Rough figures, taken from calculations and perturbed at random.

In the approximate DFT-r2SCAN description of Ru migration by the vacancy mechanism in Au (Fm-3m, fcc, on Au's site, paired with a vacancy of Au), the barrier to long-range migration in three dimensions is 1.00 eV.
As for He_i migration in orthorhombic yttrium(III) fluoride (neutral charge state), the E_m along [0 1 0] with approximate DFT-r2SCAN comes out at 0.6 eV.
Our approximate DFT-r2SCAN estimate of the 2D migration barrier in the (0 0 1) plane for N_i migration in rhombohedral yttrium oxide fluoride (3- charge state) (remark: In r2SCAN a form with the displaced host atom further from the guest, or the host further rearranged, lies up to 0.5 eV below the lowest compact form; In r2SCAN the search met a form with two or more host atoms on other elements' sites, 1.3 eV under the path's top) is 1.73 eV.
The barrier to long-range migration in three dimensions that approximate DFT-r2SCAN assigns to La_i migration in zinc blende boron nitride (3+ charge state) (remark: In r2SCAN a form with the displaced host atom further from the guest, or the host further rearranged, lies up to 1.0 eV below the lowest compact form) is about 4.2 eV.
With approximate DFT-r2SCAN, the E_m along [0 0 1] for Pt_i migration in β-trisilicon tetranitride (neutral charge state) is 0.54 eV.
We consider Zn_i migration in rhombohedral yttrium oxide fluoride (2+ charge state), for which the approximate DFT-r2SCAN 2D migration barrier in the (0 0 1) plane is about 2.7 eV.
At the approximate DFT-r2SCAN level, the E_m along [0 1 0] for O-vacancy-assisted migration of O-site Cl in θ-aluminum(III) oxide (1+ charge state) (remark: At the highest saddle the closed shell isn't the lowest electronic state) is 4.42 eV.
Q: What is the approximate DFT-HSE06 barrier to long-range migration in three dimensions for W_i migration in zinc blende aluminium arsenide (neutral charge state) (remark: At the highest saddle the closed shell isn't the lowest electronic state; If the spin changes on the way, to 2 unpaired electrons, the barrier in r2SCAN could be as low as 2.65 eV)? A: about 3.6 eV.
According to approximate DFT-r2SCAN, the E_m along [0 0 1] for He migration by the interstitial mechanism in HfO2 (Pca21, polar orthorhombic, charge 0) equals about 1.1 eV.
For S_i migration in rhombohedral yttrium oxide fluoride (2- charge state) (remark: In r2SCAN a form with the displaced host atom further from the guest, or the host further rearranged, lies up to 0.2 eV below the lowest compact form), approximate DFT-HSE06 gives the 2D migration barrier in the (0 0 1) plane as 1.2 eV.
